# Predictions of a model fitted to DFT for materials that may not exist (not first-principles results)

Calculations on monoclinic Ba3BeO3(O2) (space group No. 11) with ML-r2SCAN+U (remark: without LO-TO splitting) yield a highest phonon wavenumber at q = 0 (without LO–TO splitting) of 1020 cm⁻¹. Calculations on Ge/Nb site exchange in tetragonal niobium digermanide (space group No. 139) (charge: 0) with ML-r²SCAN yield an energy cost of swapping two nearby atoms of 3.86 eV. With ML-r2SCAN+rVV10, we obtain for Tl5Cu4Sc10S20 (space group P-1) a modulus of elasticity in shear of 29.9 GPa. With ML-r²SCAN, we obtain for triclinic Rb4Zn2Sn2Bi2O11 (space group No. 2) (temperature: 300) an isotropic average of the lattice thermal conductivity tensor at 300 K without isotopic disorder (phonon Boltzmann equation, r2SCAN meta-GGA) of 1.33 W/m-K. Calculations on orthorhombic Ta2Be3Nb6AgTe20 (space group No. 63) with ML-r2SCAN+rVV10 yield a plasma frequency of 1.31 eV. Calculations on amorphous Ta0.65Sr0.35O1.975 with ML-r2SCAN+rVV10 (remark: a learned potential made the glass) yield a ρ of 6.81 g/cm^3. With ML-r2SCAN+rVV10 with HSE06 band edges, we obtain for Pd(110)/TlAlF4(001) (remark: this method failed a lab check) an electron Schottky barrier of 2.34 eV. Calculations on monoclinic PbSn2GeTe4 (space group No. 6) with ML-HSE06 yield a high-frequency relative permittivity of 21.6.